Machine-learning estimates, not calculations

compound & symmetry & case & functional & remark & result \\
\hline
wurtzite GaN & P63mc & Y_Ga-V_Ga complex & ML-predicted HSE06 & shallow levels aren't counted & 0/-1 ionization level above the VBM 1.46 eV \\
Ge & Fd-3m & +2 state of C on interstitial sites, diamond-cubic & surrogate r2SCAN & - & long-range migration barrier 0.66 eV \\
rhombohedral LaAlO3 & - & C on O's site next to Hf on Al's site & estimated HSE06 & shallow levels aren't counted & (0/-1) level measured from the valence band maximum 3.19 eV \\
α-quartz SiO2 & - & N_O substitutional defect directly beside Ca substituting for Si & surrogate HSE06 & - & neutral binding energy 2.66 eV \\
rhombohedral LiTaO3 & - & Se_int in charge state -2 & ML-HSE06 & - & migration enthalpy 1.12 eV \\
h-BN & P63/mmc & C replacing a B atom next to Sr in place of one B atom & estimated HSE06 & - & energy gain upon C_B(+1) + Sr_B(0) → C_B–Sr_B(+1) 1.39 eV \\
silicon & - & Co_i-Mn_i pair & surrogate HSE06 & - & energy released by the reaction Co_i(+1) + Mn_i(0) → Co_i–Mn_i(+1) 0.47 eV \\
ZnTe & F-43m & complex of aluminum substituting for zinc and substitutional aluminum on the zinc sublattice & ML-estimated HSE06 & - & complex binding energy for total charge +2 -0.25 eV \\